Surrogate-model predictions

[surrogate r2SCAN+rVV10] I41md NbP(101) on Pmmn Ag3Sn(100): work of separation = 2.06 J/m²
[surrogate r2SCAN+rVV10] zinc fluoride (100)/thorium dioxide (110) stack: work of separation = 0.83 J/m²
[surrogate r2SCAN+rVV10] Pnma TiB(001) on Pn-3m Cu2O(111) (remark: this method failed a lab check: work of separation): work of separation = 3.57 J/m²
[surrogate r2SCAN+rVV10] zinc (0001) bonded to dinickel boride (101) (remark: this method has passed no lab check, and failed one on pairs that react): work of separation = 3.11 J/m²
[surrogate r2SCAN+rVV10] P63/mmc Zr(10-10) on P42/mnm IrO2(101): work of separation = 6.51 J/m²
[surrogate r2SCAN+rVV10] NdZn (100)/hafnium oxide (010) [Pbca] stack (remark: this method failed a lab check: work of separation): work of separation = 2.23 J/m²
[surrogate r2SCAN+rVV10] platinum monogermanide (001)/Cr5B3 (101) stack: work of separation = 3.72 J/m²
[surrogate r2SCAN+rVV10] bismuth (0001) bonded to strontium oxide (001) (remark: this method failed a lab check: a work of adhesion's change between two substrates): work of separation = 0.39 J/m²
[surrogate r2SCAN+rVV10] strontium metaantimonate (10-12)/rhombohedral lanthanum aluminate (01-12) stack: work of separation = 2.09 J/m²
[surrogate r2SCAN+rVV10] HoRh (100)/LaMg (110) stack: work of separation = 3.17 J/m²
[surrogate r2SCAN+rVV10] trinickel diselenide (01-12)/lutetium (0001) stack: work of separation = 2.89 J/m²
[surrogate r2SCAN+rVV10] Pm-3m Na3OCl(100) on Pm-3m Ca3BiN(100): work of separation = 1.15 J/m²
[surrogate r2SCAN+rVV10] palladium diantimonide (100)/rhombohedral copper aluminum oxide (01-12) stack (remark: this method failed a lab check: work of separation): work of separation = 0.54 J/m²
[surrogate r2SCAN+rVV10] P-6m2 TaN(10-10) on Pnma LaYO3(100) (remark: this method failed a lab check: work of separation): work of separation = 1.46 J/m²
[surrogate r2SCAN+rVV10] P63/mmc C(0001) on Cmcm Gd3NbO7(111) (remark: this method failed a lab check: work of separation): work of separation = 0.65 J/m²
[surrogate r2SCAN+rVV10] Fm-3m InTe(110) on P63/mmc V2GaC(0001): work of separation = 2.64 J/m²
[surrogate r2SCAN+rVV10] I4/m Ga2Te5(100) on P63/mmc InSe(0001): work of separation = 0.19 J/m²
[surrogate r2SCAN+rVV10] Ta2Se (001)/molybdenum disilicide (110) stack: work of separation = 0.84 J/m²
[surrogate r2SCAN+rVV10] potassium (100)/LaRh2 (100) stack: work of separation = 1.12 J/m²
[surrogate r2SCAN+rVV10] tungsten carbide (11-20)/bismuth telluride (0001) stack (remark: this method failed a lab check: work of separation): work of separation = 1.28 J/m²
[surrogate r2SCAN+rVV10] Pd3S (001)/SrBi2O4 (100) stack (remark: this method failed a lab check: work of separation): work of separation = 0.87 J/m²
[surrogate r2SCAN+rVV10] P21/m HfSe3(001) on I-42m Cu2ZnGeSe4(001): work of separation = 0.35 J/m²
[surrogate r2SCAN+rVV10] nickel monosilicide (011)/RbLaS2 (10-11) stack (remark: this method failed a lab check: work of separation): work of separation = 1.05 J/m²
[surrogate r2SCAN+rVV10] lutetium stannate (110)/calcium pyrotantalate (110) stack: work of separation = 3.23 J/m²